# Output of a DFT surrogate for real and hypothetical materials (not simulated directly)

When Rb4Pu4Mn3FeS12 (P-1) is calculated with ML-HSE06, the predicted band-gap energy is 1.94 eV.
When Nb2SiO7 (#2) is calculated with ML-HSE06, the predicted band-gap energy is 4.14 eV.
When RbAgAl2Te4 (#82) is calculated with ML-DD-RSH-CAM with spin-orbit coupling, the predicted band-gap energy is 2.68 eV.
When Rb2Na2SrCaSe4O12 (#12) is calculated with ML-HSE06, the predicted band-gap energy is 5.61 eV.
When La2MgZnS5 (#9) is calculated with ML-HSE06+D3, the predicted band-gap energy is 2.41 eV.
When K2Ag2CrSe4 (#132) is calculated with ML-HSE06, the predicted band-gap energy is 0.33 eV.
We ran ML-HSE06 on Tl4CaU3O12 (#229) and found that its predicted band-gap energy is 3.15 eV.
We ran ML-HSE06 on Mo36H30Br2MnO2P2 (#1) and found that its predicted band-gap energy is 0.05 eV.
When Bi2Ir4S9 (P4/m) is calculated with ML-HSE06, the predicted band-gap energy is 1.19 eV.
When Pb5TiO8 (#10) is calculated with ML-HSE06, the predicted band-gap energy is 2.38 eV.
We ran ML-HSE06 on Cs2CuAsCl6 (#5) and found that its predicted band-gap energy is 2.10 eV.
When KAcSnO4 (I4mm) is calculated with ML-GW (G₀W₀@r²SCAN), the predicted band-gap energy is 5.15 eV.